Estimates, from a fitted model

# ML-estimated polycrystalline Poisson's ratio; ML-estimated bulk modulus [GPa]; ML-estimated Debye characteristic temperature [K]; ML-estimated thermal conductivity [W/m·K]; ML-estimated volume per atom [Å³]
Te0.08Bi0.92: 0.33, 35.8, 119, 6.3, 34.4
Ho2Ir2S7 (holmium iridium sulfide): 0.29, 111, 293, 4.7, 18.49
V0.1Ga0.9O (vanadium gallium oxide): 0.31, 125, 436, 6.6, 13.72
Dy3Co3.09Al0.91 intermetallic: 0.33, 82, 248, 4.7, 19.02
TiPd2: 0.36, 167, 298, 25, 15.06
CsTi0.8W1.2O6 (cesium titanium tungsten oxide): 0.27, 78, 334, 1.4, 15.67
Er4.1NiGe0.9 (erbium nickel germanide): 0.29, 62, 217, 1.0, 24.1
ZnIr1.8Cd1.2 intermetallic: 0.34, 163, 248, 29, 16.19
Ti3Al0.95Tl0.05C2: 0.19, 163, 735, 30, 12.79
HoTaF11 (holmium tantalum fluoride): 0.27, 22.3, 230, 1.3, 14.74
Gd2AsO2: 0.29, 80, 276, 6.7, 18.54
Ce23Zn4Cu7 intermetallic: 0.30, 31.8, 158, 3.4, 28.0
C3 P4: 0.28, 16.2, 257, 15, 18.62
H2Ta3C2O3: 0.28, 181, 406, 14, 10.09
Pnma MnCuP0.2As0.8: 0.31, 81, 286, 2.3, 14.83
Rh4Te3 (rhodium telluride): 0.34, 130, 261, 11, 18.64